Approximate values from a learned model for possibly hypothetical materials (not simulated directly).

* non-crystalline Se69As21Sb10: ML-r2SCAN+rVV10 (remark: a learned potential made the glass) formation energy per atom (E_form) -0.03 eV atom⁻¹
* non-crystalline WO3-SiO2 (molar ratio 90:10): ML-r2SCAN+rVV10 (remark: a learned potential made the glass) formation energy per atom (E_form) -2.26 eV atom⁻¹
* non-crystalline B33As31Se21Te15: ML-r2SCAN+rVV10 (remark: a learned potential made the glass) formation energy per atom (E_form) -0.05 eV atom⁻¹
* amorphous Bi77Si14Nb9 oxide: ML-r2SCAN+rVV10 (remark: a learned potential made the glass) formation energy per atom (E_form) -1.77 eV atom⁻¹
* non-crystalline In2O3-SnO2 (41.3 mol% SnO2, balance In2O3): ML-r2SCAN+rVV10 (remark: a learned potential made the glass) formation energy per atom (E_form) -1.77 eV atom⁻¹
* non-crystalline TiO2-MgO-Ta2O5 (molar ratio 58.6:30.9:10.5): ML-r2SCAN+rVV10 (remark: a learned potential made the glass) formation energy per atom (E_form) -3.18 eV atom⁻¹
* non-crystalline ZrO2-Bi2O3 (molar ratio 95.3:4.7): ML-r2SCAN+rVV10 (remark: a learned potential made the glass) formation energy per atom (E_form) -3.50 eV atom⁻¹
* a-Co47Ni23B19Fe11: ML-r2SCAN meta-GGA (remark: a learned potential made the glass) formation energy per atom (E_form) 0.01 eV atom⁻¹